Learned estimates of DFT results:

| formula | space group | theory | plasma frequency [eV] |
|---|---|---|---|
| Mn5Ir5Pd2 | C2/m | ML-r²SCAN | 2.85 |